Machine-learning estimates, not calculations

Within ML-predicted HSE06, the (Zr_{Si} + Niᵢ) complex in sinoite (Si₂N₂O) is found to have a binding energy for neutral pair from neutral constituents (isolated defects minus complex) of 0.52 eV.
Within surrogate HSE06, the (Zn_{Al} + Nᵢ) complex in wurtzite AlN is found to have a binding energy for Zn_{Al}× + Nᵢ• → (Zn_{Al}-Nᵢ)• (isolated defects minus complex) of 1.41 eV.
Migration of the aluminum interstitial in zinc blende GaAs in F4̄3m (charge state -1) was studied in ML-r2SCAN, where its migration barrier equals 1.08 eV.
Within ML-predicted HSE06, the (Re_{Ca} + Sc_{Ca}) complex in α-CaF₂ is found to have a binding energy for Re_{Ca}••• + Sc_{Ca}• → (Re_{Ca}-Sc_{Ca})•••• (isolated defects minus complex) of -0.86 eV.